Crystal & Symmetry & Case & Functional & Remark & Result \\
\hline
Ni$_3$In & Cm & - & ML-r2SCAN, quasi-harmonic to first order & - & mean linear thermal expansion at 300 K by r2SCAN 14 10⁻⁶/K \\
(001)-oriented HgCsCl$_2$ surface & I4/mmm & - & ML-r²SCAN & - & surface energy 0.1 J/m² \\
KNa2YSi6O15 & Imma & Sb on Si's site, in the growth that favours it most & ML-r2SCAN with HSE06 band edges & further charges may be stable & formation energy with Fermi level in mid gap 1.6 eV \\
MnSn$_2$AgS$_4$ & I$\bar{4}$2m & - & ML-r²SCAN & without LO-TO splitting & highest zone-center phonon 302 cm⁻¹ \\
TaPd2 on GaN(0001) & - & - & ML-r²SCAN & - & interface energy 1.6 J/m² \\
Ga$_2$Sc$_5$YLa$_8$O$_{24}$ & P$\bar{1}$ & - & ML-r²SCAN & - & static dielectric constant 31 \\
Cr$_3$Si/Ge(110) interface & - & - & ML-r²SCAN & - & interface energy 1.9 J/m² \\
YSn$_3$/6H-SiC(000$\bar{1}$) interface & - & - & ML-r²SCAN & - & interface energy 1.3 J/m² \\
(001)-oriented NiEuP surface & P4/nmm & - & ML-r2SCAN+rVV10 & - & work function 2.2 eV \\
In$_3$VTi$_4$ & P4/mmm & - & ML-r²SCAN & - & shear modulus 52 GPa \\
Y$_3$La$_2$Cs$_2$Ge$_2$S$_8$ & I$\bar{4}$m2 & - & ML-r²SCAN & - & bulk modulus 51 GPa \\
In$_3$PrSbAsO$_{11}$ & Immm & - & ML-r²SCAN & - & mean lattice thermal conductivity with one isotope of each element at 300 K by the Boltzmann equation in r2SCAN 6 W/(m K) \\
amorphous 42.9Ta$_2$O$_5$–42.9SrO–14.3SiO$_2$ (mol%) & - & - & an ML model of a learned potential & - & density 6.1 g/cm³ \\
(010)-oriented Ga$_2$Na$_4$S$_5$ surface & P2$_1$/c & - & ML-r²SCAN & - & surface energy 0.3 J/m² \\
B2Ga on AlN(000-1) & - & - & ML-r2SCAN with HSE06 band edges & this method failed a lab check & electron barrier 1.7 eV \\
C$_{13}$H$_{12}$BF$_2$N$_3$ & P$\bar{1}$ & - & ML-HSE & - & estimated band gap 2.7 eV \\
Ia$\bar{3}$ Y$_2$O$_3$(110) covered by F$\bar{4}$3m YPtSb(110) & - & - & ML-r2SCAN+rVV10 & this method failed a lab check & work of separation 1.2 J/m² \\
amorphous Y$_{0.64}$Si$_{0.24}$Nb$_{0.12}$O$_{1.399}$N$_{0.228}$ & - & - & an ML model of a learned potential & - & density 4.7 g/cm³ \\
PbLa$_2$HO & P4/nmm & - & ML-r2SCAN+rVV10 & - & formation energy -1.8 eV per atom \\
(100)-oriented InI$_2$ surface & P2$_1$/c & - & ML-r2SCAN+rVV10 & - & surface energy 0.2 J/m² \\
Al$_3$Co/a-Al$_2$O$_3$ stack & - & - & ML-r²SCAN & a learned potential made the glass; this method failed a lab check & effective work function 3.7 eV \\
(101)-oriented Ta$_8$SbSe surface & P4mm & - & ML-r²SCAN & - & work function 4.0 eV \\
Y2WO6 & P212121 & (101) surface & an ML model of the study of adsorption in HSE06 (starting from r2SCAN's structures) & - & adsorption energy of H by HSE06 -0.1 eV \\
TiCu & P4mm & neutral Cu vacancy, Cu-rich & ML-r²SCAN & - & formation energy 1.3 eV \\
(231)-oriented RhTh$_3$H$_4$O$_4$ surface & Amm2 & - & ML-r2SCAN+rVV10 & - & surface energy 1.2 J/m² \\
Y2MgGeO6 & Pmc21 & - & ML-r²SCAN & - & electronic permittivity 3.6 \\
Fm-3m KI(100) on Ia-3 Sc2O3(110) & - & - & ML-r2SCAN+rVV10 & this method failed a lab check & work of separation 0.4 J/m² \\
HgCu$_2$GeTe$_2$Se$_2$ & C2 & - & ML-r2SCAN+rVV10 & without LO-TO splitting & highest zone-center phonon 248 cm⁻¹ \\
AlMg$_2$Cd$_2$LiTe$_6$ & P2$_1$ & - & ML-HSE & - & estimated band gap 2.7 eV \\
Zr$_4$CaF$_8$ & P$\bar{1}$ & - & ML-r2SCAN+U and HSE06 & - & electronic permittivity 4.8 \\
GaBa$_2$GeN & P2$_1$/m & substitutional yttrium impurity at the barium site & ML-HSE & further charges may be stable & transition level above valence band (+1/0) 0.3 eV \\
USrP$_2$S$_8$ & P4$_2$/mbc & - & ML-HSE & - & electronic permittivity 4.7 \\